Predictions of a model fitted to DFT for possibly hypothetical materials (not calculations).

compound, symmetry, method, bulk modulus B0 [GPa]
Ga1 Lu1 Mg1 S4, No. 74, ML-r2SCAN+D4, 77